ML estimates for materials that may not exist:

When Ni6BP2 [P-62m] is calculated with ML-r2SCAN meta-GGA, the bare intraband plasma frequency ħω_p is 3.62 eV.